Learned estimates of DFT results for known or invented materials

With ML-r²SCAN, we obtain for Nb4SiMn5 in P4/mmm a resistivity times mean free path along best axis of 13.7 ×10⁻¹⁶ Ω m². Calculations on Mg3Bi3B2As4Rh11 in C2/m with ML-r²SCAN yield a resistivity times mean free path along best axis of 17.4 ×10⁻¹⁶ Ω m². With ML-r²SCAN, we obtain for FeNiIr2 in I4/mmm a resistivity times mean free path along best axis of 9.0 ×10⁻¹⁶ Ω m². With ML-r²SCAN, we obtain for AgNi5 in Amm2 a resistivity times mean free path along best axis of 6.61 ×10⁻¹⁶ Ω m².